The point defect O<sub>i</sub> in Cu<sub>2</sub>SiO<sub>4</sub> in No. 62 was studied in ML-HSE (remark: further charges may be stable), where its donor level (+/0) above E<sub>v</sub> equals 0.73 eV.